These calculated values have been blurred a little, so none is exact.

If approximate HSE06+SOC is used for Se for Ge in the film (site 1, with 4 Ti, 2 Ge and 1 Si as neighbours) at a contact of amorphous Ti0.50(Si,Ge)0.50 on Si0.5Ge0.5, sample 22, the resulting electron SBH shift is 0.2 eV.
Approximate r2SCAN (VASP, relaxed, force limit: 0.01) puts the electron SBH shift for As for Si in plane 1 (site 1, with 4 Si as neighbours) at a contact of amorphous Y0.33Si0.67 on Si, sample 4 at about -0.3 eV.
Approximate r2SCAN (VASP, relaxed) predicts the electron SBH shift for sample 2 of Si0.5Ge0.5 contacted by amorphous Ti0.33(Si,Ge)0.67 with the Si atom at site 1 of plane 1 (adjacent to 2 Ge and 2 Si) replaced by P to be -0.39 eV.
The table lists the approximate r2SCAN (VASP, unrelaxed) electron SBH shift for wide sample 3 of the contact of amorphous Ti0.50(Si,Ge)0.50 on Si0.5Ge0.5 with Ge replaced by S at plane 5, site 8 (1 Ge and 3 Si neighbours) as -0.49 eV.
The approximate r2SCAN (Ansatz, on VASP's structure, k points: 4) result for the electron SBH shift of substitutional Se on Ge site 7 (4 Ti and 1 Ge neighbors) in the film of the amorphous Ti0.50Ge0.50/Ge contact (sample 2) is -0.11 eV.
In this work, the electron SBH shift for substitutional Se on Ge site 2 (2 Ni and 3 Ge neighbors) in the film of the amorphous Ni0.50Ge0.50/Ge contact (sample 3) at the approximate r2SCAN (Ansatz, on VASP's structure, k points: 4) level is about -0.18 eV.
